Surrogate-model predictions

{"compound": "monoclinic HfO2", "system": "nearest-neighbor pair of a Li interstitial and P on the O site", "method": "ML-HSE06", "remark": "shallow levels aren't counted", "transition level above valence band (+2/0) [eV]": 2.26}
{"compound": "cubic Y2O3", "space_group": "Ia-3", "system": "Ti_Y-O_i pair", "method": "surrogate HSE06", "remark": "shallow levels aren't counted", "ε(+1/-1) − E_V [eV]": 1.8}
{"compound": "α-Al2O3", "system": "single Ni interstitial paired with the Zn_Al substitutional defect at nearest-neighbour distance", "method": "ML-estimated HSE06", "remark": "shallow levels aren't counted", "transition level above valence band (+1/0) [eV]": 3.32}
{"compound": "HfZrO4", "space_group": "Pc", "system": "As atom occupying an O site next to substitutional Ga on the Hf sublattice, an ordered alloy", "method": "ML-predicted HSE06", "remark": "shallow levels aren't counted", "transition level above valence band (-2/-4) [eV]": 5.5}
{"compound": "quartz-type GeO2", "system": "substitutional Na on the Ge sublattice next to a H interstitial", "method": "ML-predicted HSE06", "remark": "shallow levels aren't counted", "transition level for +1/0 relative to the VBM [eV]": 1.09}
{"compound": "bulk 2H-MoS2", "system": "complex of an extra K atom between lattice sites and Ag on the Mo sublattice at nearest-neighbour separation", "method": "surrogate HSE06", "remark": "shallow levels aren't counted", "+1/0 level, VBM-referenced [eV]": 0.04}
{"compound": "wurtzite AlN", "space_group": "P63mc", "system": "nearest-neighbour configuration of the Al vacancy and Ga at a site normally held by N", "method": "estimated HSE06", "remark": "shallow levels aren't counted", "0/-1 ionization level above the VBM [eV]": 2.93}
{"compound": "α-quartz SiO2", "system": "nearest-neighbor pair of an antimony atom occupying a silicon site and boron replacing a silicon atom", "method": "ML-estimated HSE06", "remark": "shallow levels aren't counted", "+1/0 level, VBM-referenced [eV]": 0.82}
{"compound": "CuAu-I ordered InGaAs2", "space_group": "P-4m2", "system": "Ca-on-Ga substitution with an extra As atom between lattice sites as its nearest neighbour, an ordered alloy", "method": "ML-HSE06", "remark": "shallow levels aren't counted", "thermodynamic +2/+1 level above the valence band [eV]": 0.01}
{"compound": "zinc-blende GaSb", "system": "single Ga atom replacing Sb immediately neighbouring the W_Ga substitutional defect", "method": "surrogate HSE06", "remark": "shallow levels aren't counted", "(0/-1) level measured from the valence band maximum [eV]": 0.12}
{"compound": "4H-SiC", "system": "Si atom occupying a C site beside Ni on the C site", "method": "ML-HSE06", "remark": "shallow levels aren't counted", "ε(+1/0) above the valence band maximum [eV]": 1.43}
{"compound": "rutile SnO2", "system": "B_Sn-V_Sn pair", "method": "ML-estimated HSE06", "remark": "shallow levels aren't counted", "thermodynamic charge transition level (-1/-2) from the valence band [eV]": 2.21}
{"compound": "rutile TiO2", "system": "Mg_Ti substitution paired with a nickel atom at an interstitial site", "method": "surrogate HSE06", "remark": "shallow levels aren't counted", "ε(0/-1) referenced to the valence band edge [eV]": 1.87}
{"compound": "β-Si3N4", "system": "nearest-neighbor pair of a Mg atom occupying a Si site and C in place of one Si atom", "method": "estimated HSE06", "remark": "shallow levels aren't counted", "transition level above valence band (0/-1) [eV]": 0.94}
{"compound": "cubic In2O3", "system": "defect pair of vanadium in an interstitial position and a Ge-on-In substitution", "method": "ML-HSE06 hybrid DFT", "remark": "shallow levels aren't counted", "(2+/3+) level relative to the valence band maximum [eV]": 1.95}
{"compound": "zircon, ZrSiO4", "system": "complex of substitutional Ca on the Si sublattice and the Si vacancy", "method": "surrogate HSE06", "remark": "shallow levels aren't counted", "ε(0/-1) above the valence band maximum [eV]": 2.23}
{"compound": "cubic BAs", "space_group": "F-43m", "system": "single Sr atom replacing B directly beside F substituting for As", "method": "ML-predicted HSE06", "remark": "shallow levels aren't counted", "(0/-1) level measured from the valence band maximum [eV]": 1.17}
{"compound": "wurtzite ZnO", "system": "substitutional Si on the Zn sublattice beside Nb at a Zn site", "method": "ML-HSE06", "remark": "shallow levels aren't counted", "transition level above valence band (+4/+3) [eV]": 1.3}
{"compound": "zinc-blende ZnSe", "system": "nearest-neighbor pair of a V_Zn vacancy and Cd in place of one Zn atom", "method": "ML-predicted HSE06", "remark": "shallow levels aren't counted", "thermodynamic +1/0 level above the valence band [eV]": 0.05}
{"compound": "HfSiO4", "space_group": "I41/amd", "system": "nearest-neighbor pair of Mg at a Si site and substitutional B on the Si sublattice", "method": "ML-estimated HSE06", "remark": "shallow levels aren't counted", "transition level for 0/-1 relative to the VBM [eV]": 1.41}
{"compound": "silicon", "system": "Ag_Si substitution paired with C replacing a Si atom", "method": "ML-predicted HSE06", "remark": "shallow levels aren't counted", "+1/0 ionization level above the VBM [eV]": 0.11}
{"compound": "zinc-blende CdTe", "space_group": "F-43m", "system": "nearest-neighbour pair of the Al_Cd substitutional defect and substitutional Cl on the Te site", "method": "ML-estimated HSE06", "remark": "shallow levels aren't counted", "position of the +2/0 level above the VBM [eV]": 1.37}
{"compound": "wurtzite BeO", "system": "Cd_Be-Li_Be complex", "method": "surrogate HSE06", "remark": "shallow levels aren't counted", "E(-1/-3) − E_VBM [eV]": 8.98}
{"compound": "hexagonal GaN", "system": "complex of the B_Ga substitutional defect and substitutional Cl on the N site at nearest-neighbour separation", "method": "ML-estimated HSE06", "remark": "shallow levels aren't counted", "transition level above valence band (+2/0) [eV]": 2.94}
{"compound": "monoclinic ZrO2", "system": "substitutional As on the Zr site directly beside Cu occupying one Zr site", "method": "surrogate HSE06", "remark": "shallow levels aren't counted", "location of ε(0/-1) above the valence band edge [eV]": 1.86}
{"compound": "zinc-blende InP", "system": "Cu-on-In substitution next to the V_In defect", "method": "estimated HSE06", "remark": "shallow levels aren't counted", "E(+1/0) − E_VBM [eV]": 0.18}
{"compound": "rhombohedral LaAlO3", "space_group": "R-3c", "system": "F_O-Na_Al complex", "method": "ML-estimated HSE06", "remark": "shallow levels aren't counted", "transition level above valence band (+3/+2) [eV]": 0.02}
{"compound": "zinc-blende GaAs", "space_group": "F-43m", "system": "nearest-neighbor pair of nitrogen in place of one arsenic atom and lithium replacing a gallium atom", "method": "ML-HSE06", "remark": "shallow levels aren't counted", "position of the 0/-1 level above the VBM [eV]": 0.06}
{"compound": "ceria (CeO2)", "system": "complex of a vacancy on the Ce sublattice and a single Al atom replacing Ce at nearest-neighbour separation", "method": "estimated HSE06", "remark": "shallow levels aren't counted", "transition level above valence band (-1/-3) [eV]": 1.46}
{"compound": "hexagonal La2O3", "system": "Ga replacing an O atom paired with a Be interstitial", "method": "ML-estimated HSE06", "remark": "shallow levels aren't counted", "-2/-3 level relative to the VBM [eV]": 4.77}
{"compound": "fluorite CaF2", "system": "nearest-neighbor pair of P replacing a F atom and a P_F substitution", "method": "estimated HSE06", "remark": "shallow levels aren't counted", "+3/+2 ionization level above the VBM [eV]": 3.02}
{"compound": "tetragonal SrTiO3", "space_group": "I4/mcm", "system": "one N atom in place of a host O atom in the first coordination shell of interstitial Be", "method": "ML-estimated HSE06", "remark": "shallow levels aren't counted", "+5/+4 level relative to the VBM [eV]": 1.41}